According to ML-HSE06, WFe3(PO4)(SO4)(OH)6 [R3m, no. 160] has an electronic permittivity of 3.33. At the ML-r2SCAN and HSE06 level, CsKrF3 [Cmmm] shows an electronic permittivity of 2.38. At the ML-HSEsol level, Hf2ZrNi4BiSb3 [I-42m] shows an electronic permittivity of 17.4. According to ML-r2SCAN, HgBa3Se4 [Pmn21, no. 31] has an electronic permittivity by r2SCAN of 5.43. At the ML-r2SCAN and HSE06 level, K2Rb2PdPtF12 [P-3m1, no. 164] shows an electronic permittivity of 2.22. At the ML-r2SCAN level, MgGaO(TlO3) [Pnma, no. 62] shows an electronic permittivity of 4.58. According to ML-HSE06, MgSnO4 [P2/c, no. 13] has an electronic permittivity of 3.51. At the ML-r2SCAN+rVV10 and PBEsol+U level, NiGa2Se4 [P-3m1, no. 164] shows an electronic permittivity of 8.8. According to ML-r2SCANh, TlScSn3Ti4O16 [P1, no. 1] has an electronic permittivity of 4.05. At the ML-HSE06 level, Mn3Al3H8C10Se3 [Pnc2, no. 30] shows an electronic permittivity of 4.45. At the ML-r2SCAN and r2SCAN+rVV10 level, Tl3LaY2Se6 [C2/m, no. 12] shows an electronic permittivity of 7.32. According to ML-HSE06, BaFe2O(AlO3)2 [R32, no. 155] has an electronic permittivity of 2.85.